# Values estimated by a neural network for real and hypothetical materials

TiVIn2 in P4/mmm
functional: ML-r2SCAN meta-GGA
colour CIELAB (L*): 75.6

IrAu2Zn8 in #71
functional: ML-r2SCAN meta-GGA
colour CIELAB (L*): 80.9

Ni2SrMn3 in #166
functional: ML-r2SCAN meta-GGA
colour CIELAB (L*): 75.8

Ba2S in #12
functional: ML-r2SCAN meta-GGA
colour CIELAB (L*): 51.9

Ga6Co10Cu3Ru2 in #162
functional: ML-r2SCAN meta-GGA
colour CIELAB (L*): 81.0

Th3MgAl2Si6 in P-6m2
functional: ML-r2SCAN meta-GGA
colour CIELAB (L*): 79.6

Sc2Al8CuIr2Au in #162
functional: ML-r2SCAN meta-GGA
colour CIELAB (L*): 76.2

Mo2Rh4Pt3 in C2/m
functional: ML-r2SCAN meta-GGA
colour CIELAB (L*): 87.8

Ti4AgNa in P4/mmm
functional: ML-r2SCAN meta-GGA
colour CIELAB (L*): 82.2

Sc2Nb3P4 in #14
functional: ML-r2SCAN meta-GGA
colour CIELAB (L*): 75.2

ZrIrCu4 in F-43m
functional: ML-r2SCAN meta-GGA
colour CIELAB (L*): 78.6

Pr3MoBi5 in P63/mcm
functional: ML-r2SCAN+rVV10
colour CIELAB (L*): 77.7

Y2Mg2Sc2CoPd2 in P2/m
functional: ML-r2SCAN meta-GGA
colour CIELAB (L*): 77.6

YZr4N6 in #63
functional: ML-r2SCAN meta-GGA
colour CIELAB (L*): 48.4

ErRhGe in #186
functional: ML-r2SCAN meta-GGA
colour CIELAB (L*): 72.8

Zn6PdAg5 in #10
functional: ML-r2SCAN meta-GGA
colour CIELAB (L*): 86.2